ML-DFT (r2SCAN) gives La3LiC in Pm-3m a cohesive energy of 4.2 eV/atom.